Learned estimates of DFT results for possibly hypothetical materials (not first-principles results)

Calculations on GdSb₃O₉ (P2₁/m, no. 11) with ML-r²SCAN yield a conduction-band effective mass of 0.38 m0. Calculations on the LaSc₀.₇₅Y₀.₂₅O₃/PbHf₀.₇₅Ti₀.₂₅O₃ heterojunction, pseudomorphic on KNbO₃(001) with an ML model of a dielectric-dependent hybrid+SOC (remark: this method failed a lab check) yield a valence-band edge of LaSc₀.₇₅Y₀.₂₅O₃ above that of PbHf₀.₇₅Ti₀.₂₅O₃ of -0.88 eV. With ML-r²SCAN, we obtain for the (0001) surface of TiWPd6 (P63/mmc) a work function of 4.84 eV. Calculations on the point defect K(Ca) in Sr₂Ca₂SiGe (C2/c, no. 15) with ML-r²SCAN with HSE06 band edges (remark: further charges may be stable) yield a (−/0) level relative to the valence band maximum of 0.07 eV. With ML-r²SCAN+rVV10, we obtain for ZnS(110) (F4̄3m) with a CdSe(101̄0) (P6₃mc) overlayer, fit 2 (remark: this method failed a lab check) an ideal work of separation of 0.34 J/m^2. With ML-r²SCAN+rVV10 with HSE06 band edges, we obtain for a KCl(100) (Fm3̄m)/CsPbBr₃(010) (Pnma) stack a valence-band edge of KCl above that of CsPbBr₃ of -2.31 eV. With ML-r²SCAN, we obtain for LaY4Si6IrRu (P-42m) an estimated E_gap of 0.00 eV. Calculations on a-Ge–Sb–Se (30 at.% Ge, 26 at.% Sb and 44 at.% Se) with ML-r²SCAN+rVV10 (remark: a learned potential made the glass) yield a mass density of 5.12 g cm⁻³. With ML-r²SCAN, we obtain for crystalline TaWN2 on amorphous ZrO2 with 4.5 O/nm² between them (remark: a learned potential made the glass) an unrelaxed work of separation of 4.54 J/m^2. With ML-GGA-PBEsol, we obtain for InAsSe₂ (R3̄m, no. 166) a bulk modulus K of 57 GPa. Calculations on AgBeAlTe3 (Cm) with ML-r²SCAN+rVV10 (remark: without LO-TO splitting) yield a highest Γ-point phonon frequency of 466 cm^-1. Calculations on Mo₂C(010) (Pbcn) on CuI(110) (F4̄3m) with ML-r²SCAN+rVV10 with HSE06 band edges (remark: this method failed a lab check) yield an n-type Schottky barrier height of 1.46 eV. Calculations on gallium bismuthide (GaBi) (Immm, no. 71) with ML-r²SCAN+rVV10 yield a modulus of rigidity of 19.9 GPa. With ML-r²SCAN+rVV10, we obtain for LaRhGe (P4/nmm, no. 129) a bulk modulus K of 73 GPa. With ML-r²SCAN, we obtain for Y₄GaSnNi (Cmcm, no. 63) a heat of formation of -0.60 eV per atom. Calculations on BaCdOSe (R3, no. 146) with ML-r²SCAN yield an effective mass of holes of 1.48 m0. Calculations on the point defect V(O) in Fe₁₀Mo₃O₂₄ (C2, no. 5) (at the allowed chemical potentials that minimize its formation energy) with ML-r²SCAN with HSE06 band edges (remark: further charges may be stable) yield a ΔHf (EF = E_VBM + Eg/2) of 0.28 eV. Calculations on ErYO₂(SeO₄) (I4₁/a, no. 88) with ML-r²SCAN+rVV10 (remark: 4f levels left out) yield an estimated E_gap of 3.75 eV. With ML-r²SCAN, we obtain for Co₂MnPt (Fm3̄m, no. 225) an αV/3 at 300 K of 11.2 ppm/K. Calculations on PdSeO4 (P42/m) with ML-r²SCAN yield an effective mass of holes of 5.8 m0. With ML-r²SCAN+rVV10, we obtain for P-3m1 Nd2O3(0001) on R-3c Al2O3(01-12) (remark: this method failed a lab check) an ideal work of separation of 1.90 J/m^2. Calculations on Gd₄In₃Ni(101) (P4/mmm, no. 123) with ML-r²SCAN yield an E_surf of 1.05 J/m^2. With ML-r²SCAN, we obtain for the neutral point defect V(Ba) in BaCr₂Ru₂ (I4/mmm, no. 139) (Ba-rich limit) a defect formation energy of 2.83 eV. With ML-r²SCAN+U and HSE06, we obtain for Li₂MnV₂O₇ (P2₁/c, no. 14) an ε(0) of 9.5. With ML-r²SCAN+rVV10, we obtain for Na₃Bi₂NpTe₆ (C2/m, no. 12) an estimated E_gap of 1.44 eV. With ML-HSE, we obtain for Tl2GdP2S7 (R-3m) an estimated E_gap of 3.02 eV. With ML-r²SCAN, we obtain for the (011) surface of Ba8In20Ag3Au9 (Ibam) an E_surf of 0.62 J/m^2. With ML-r²SCAN+rVV10, we obtain for the neutral point defect V(O) in YNb₃O₆ (R3̄c, no. 167) (O-rich limit) a defect formation energy of 6.01 eV. Calculations on ScFeSn₆ (P4/mmm, no. 123) with ML-r²SCAN yield a heat of formation of 0.02 eV per atom. Calculations on a Ca₂Si(011) (Pnma)/BaO(100) (Fm3̄m) stack with ML-r²SCAN+rVV10 with HSE06 band edges yield a valence-band edge of Ca₂Si above that of BaO of 3.17 eV. With ML-HSE, we obtain for CdGaSbS (R3m) an estimated E_gap of 0.91 eV. With ML-r²SCAN, we obtain for the (101) surface of CeI2Cl (I4/m) an E_surf of 0.13 J/m^2.